Rough figures, taken from calculations and perturbed at random

beta-Si3N4 in P63/m, single Ge atom replacing Si directly beside Al substituting for Si | approximate HSE06 (remark: Al_Si–Ge_Si(-3) has rearranged away from the named sites; some electrons of Al_Si–Ge_Si(-3) may be the host's own) | complex binding energy for total charge -3: -0.81 eV
quartz (SiO2) in P3221, complex of one Li atom in an interstitial position and the B-on-Si substitution at nearest-neighbour separation | approximate HSE06 | binding energy, neutral complex from neutral partners: 7.06 eV
bixbyite In2O3, 1NN complex of the H_i defect with one F atom in an interstitial position | approximate HSE06 (remark: F_i can rearrange into a lower defect) | binding energy (positive if they attract) (F_i(0) + H_i(+1) → F_i–H_i(+1)): 0.23 eV
monoclinic HfO2 in P21/c, Lu on Hf's site next to W on Hf's site | approximate HSE06 (remark: some electrons of W_Hf(-3) may be the host's own) | Fermi-level-dependent binding energy at the conduction band's bottom: -0.53 eV
monoclinic ZrO2, Ti_Zr-Y_Zr complex | approximate HSE06 | complex binding energy for total charge -1: 0.47 eV
beta-Ga2O3 in C2/m, nearest-neighbour pair of the Ti-on-Ga substitution and S on the O sublattice | approximate HSE06 | binding energy of the pair in charge state +3: -0.64 eV